Estimates, from a fitted model

ML-estimated band gap [eV]
RbBSe2 [P-1] | 2.68
B0.98Si0.02 | 1.75
Na2In3CuSe6 | 1.66
Cs4P5S17Sn2 | 2.78
Er2CdTe4 | 1.17
Na2Ni2(SO4)3 | 4.44
Sr2NiLi2(SeO)2 | 1.68
Ag0.92Cu0.08Br | 2.51